Surrogate-model predictions

MgO (Fm-3m), Sb migration by the vacancy mechanism, rock-salt, on Mg's site, paired with a vacancy of Mg, charge -1 by ML-estimated HSE06 -> rate-limiting migration barrier 2.76 eV
fcc Ir, F(i) by ML-r2SCAN -> migration energy 1.37 eV
SiC, O_C bound to a nearest-neighbour C vacancy in the -2 charge state, 4H by ML-r2SCAN -> kinetic barrier to long-range diffusion 3.82 eV
HfO2, Se(O) diffusing via V(O), q = 0, monoclinic by ML-r2SCAN -> hopping barrier for long-range diffusion 3.37 eV